Learned estimates of DFT results for real and hypothetical materials.

[ML-r2SCAN meta-GGA] GaBP2 (P-4m2), B and Ga on each other's sites, charge: 0: ΔE for site exchange of a nearby atom pair = 0.09 eV
[ML-r2SCAN meta-GGA] BaMgH3Br (Pnma): hole eff. mass = 1.36 mₑ
[ML-r2SCAN meta-GGA] SnSrTe₂ (C2/m, No. 12): K0 = 34.5 GPa
[ML-r2SCAN meta-GGA] amorphous Sb9Si12S79 (remark: a learned potential made the glass): static dielectric constant ε0 = 6.91
[ML-r2SCAN with HSE06's shift] amorphous TeO₂–La₂O₃ (90.7 mol% TeO₂, 9.3 mol% La₂O₃) (remark: a learned potential made the glass; this method failed a lab check): predicted Tauc bandgap Eg = 3.69 eV
[ML-r2SCAN+rVV10] Ba₄As₂Te (I4̄2d, No. 122): G = 20.0 GPa
[ML-r2SCAN meta-GGA] crystalline W₃HfC₄/amorphous Al₂O₃ interface, with 2 O/nm² at the interface (remark: a learned potential made the glass; this method failed a lab check): metal gate effective work function = 4.93 eV
[ML-r2SCAN meta-GGA] GaAgMg (Immm, No. 71): K0 = 70 GPa